Estimates for ideal, clean interfaces

| formula | functional | work of separation [J/m²] |
|---|---|---|
| V2AlC(10-10) (P6_3/mmc) on IrO2(101) (P4_2/mnm) | estimated r2SCAN+rVV10 | 3.27 |